Output of a DFT surrogate for materials that may not exist (not first-principles results).

Formula & Space group & Theory & Birefringence \\
\hline
CaP2O4 & C2 & ML-hybrid DFT (HSE06) & 0.10 \\
Sr2GaSbO6 & C2/m & ML-hybrid DFT (HSE06) & 0.01 \\
Pr3GaCo2Ni3O12 & Imma & ML-r²SCAN+U and HSE06 & 0.08 \\
Ra3Eu4O9 & R32 & ML-hybrid DFT (HSE06) & 0.02 \\
CaMgFe(AsO4)2(O2) & P-1 & ML-hybrid DFT (HSE06) & 0.28 \\
KNaSrUO5 & R3m & ML-hybrid DFT (HSE06) & 0.06 \\
AgBrF6 & Cm & ML-hybrid DFT (HSE06) & 0.26 \\
Pt2FeVO6 & R3 & ML-hybrid DFT (HSE06) & 0.10 \\
Ra2HfSi6SnO18 & R3 & ML-DFT (r2SCAN) & 0.01 \\
Bi6Mo2O15 & P1 & ML-hybrid DFT (HSE06) & 0.06 \\
CdHfGeO5 & C2/c & ML-DFT (r2SCAN) & 0.08 \\
Sn2(BCl4)Cl3 & Pnma & ML-r²SCAN and r²SCAN+rVV10 & 0.08 \\
Ba3B7O13I & F-43c & ML-hybrid DFT (HSE06) & 0.01 \\
Li3PSe4 (lithium tetraselenophosphate) & Pmn21 & ML-r²SCANh, of the electrons alone, at long wavelengths & 0.04 \\
Y2IrO6 & P21/c & ML-r²SCAN and HSE06 & 0.11 \\
SnZr4O8 & P-1 & ML-r²SCAN+U and HSE06 & 0.56 \\
Cd2Sb2O7 & Imma & ML-DFT (r2SCAN) & 0.02 \\
Ba6Hf5TiO18 & Cmmm & ML-r²SCAN, of the electrons alone, at long wavelengths & 0.01 \\
YFeSb & F-43m & ML-hybrid DFT (HSE06) & 0.00 \\
CsCo(CN)2Br & I4/mmm & ML-r²SCAN and HSE06 & 0.06 \\
Ca2ScTlS5 & Cmc21 & ML-hybrid DFT (HSE06) & 0.13 \\
Cu2GeSnS4 & I-42m & ML-r²SCAN, of the electrons alone, at long wavelengths & 0.11 \\
Ag2CaSiSe2S2 & P-62m & ML-hybrid DFT (HSE06) & 0.13 \\
Ni2Mn(OH)6 & P21/c & ML-HSE06, on the structure from r²SCAN+U, of the electrons alone, at long wavelengths & 0.03 \\
VS4 & C2/c & ML-r²SCAN+rVV10 and PBEsol+U & 0.85 \\
Sr(BrO3)2 (strontium bromate) & C2/c & ML-hybrid DFT (HSE06) & 0.12 \\
PrBS3 & Pna21 & ML-DFT (r2SCAN) & 0.12 \\
AgPS & Pnma & ML-DFT (r2SCAN) & 0.27 \\
CrSbSe3 (chromium antimony triselenide) & Pnma & ML-hybrid DFT (HSE06) & 0.31 \\
BaV(AlO3)2 & Pnnm & ML-hybrid DFT (HSE06) & 0.05 \\
Mg2InBS4 & I-4 & ML-DFT (r2SCAN) & 0.06 \\
GaCrSbO6 & P42nm & ML-hybrid DFT (HSE06) & 0.08 \\